According to ML-HSE, the (100) face of SGaO3Br in Pnma (from the bulk band edges) has an ionisation energy of 8.66 eV.

According to ML-r²SCAN+rVV10, the (211) face of K2PdSi5S12 in P4/n (from the bulk band edges) has an ionisation energy of 5.71 eV.